Approximate values from a learned model for materials that may not exist (not calculations).

compound & symmetry & case & theory & ionization energy [eV] \\
\hline
Cu$_3$PSe$_2$S$_2$ & No. 7 & (010)-oriented surface, from the bulk band edges & ML-HSE06 & 5.69 \\